formula; space group; functional; hole mass [m_e]
KAlF4; P2/m; ML-r2SCAN; 7.7